orthorhombic AgCl4KRb2 [Fddd, No. 70] by ML-r²SCAN+rVV10 shifted to the HSE06 gap → birefringence Δn at 589 nm 0.0156
triclinic C14H20GaBrFeOSn [P-1, No. 2] by ML-r²SCAN+rVV10 shifted to the HSE06 gap → birefringence Δn at 589 nm 0.084
hexagonal As3BIn2O12 [P6_3/m, No. 176] by ML-r²SCAN shifted to the HSE06 gap → birefringence Δn at 589 nm 0.0186
monoclinic O6PtSc2Zn [C2/c, No. 15] by ML-r²SCAN+U shifted to the HSE06 gap → birefringence Δn at 589 nm 0.101
triclinic HgNaO14P4V [P-1, No. 2] by ML-r²SCAN+rVV10 shifted to the HSE06 gap → birefringence Δn at 589 nm 0.190
triclinic ordered NaTaSiTe2.5Se2.5 [P-1, No. 2] by ML-r²SCAN+rVV10 shifted to the HSE06 gap → birefringence Δn at 589 nm 0.71
monoclinic Cl4InO12Rb [P2_1/c, No. 14] by ML-r²SCAN+rVV10 shifted to the HSE06 gap → birefringence Δn at 589 nm 0.046
orthorhombic LiNO4Zn [Cmcm, No. 63] by ML-r²SCAN+U shifted to the HSE06 gap → birefringence Δn at 589 nm 0.135